Throughout this document, values are a machine-learned model's estimates of what the named functional would produce, not calculations or measurements. Some random noise has been added.

System: Ti at a site normally held by Si adjacent to the Zr-on-Hf substitution in HfSiO4; functional: surrogate HSE06; neutral binding energy (referenced to the two isolated neutral defects, positive if pairing is favoured): 0.9 eV.
Checked the surrogate HSE06 neutral complex binding energy for SrTiO3 containing interstitial Ru and one Si atom in place of a host Ti atom as nearest neighbours and got about 0.3 eV.
The table lists the surrogate HSE06 defect-defect binding energy for the nearest-neighbour configuration of an extra Cl atom on the monolayer and the Mo monovacancy in monolayer MoSe2 (remark: all defects neutral) as 0.90 eV.
According to surrogate HSE06, the defect-pair binding energy (all species neutral, positive for attraction) for H substituting for O and substitutional Mo on the Hf site on neighbouring sites in hafnon, HfSiO4 equals 0.5 eV.
[surrogate HSE06] The pair dissociation energy (energy needed to split the neutral pair into isolated neutral defects) for the 1NN complex of a single H interstitial with Sc substituting for Ga in zinc-blende GaAs is about 0.4 eV.
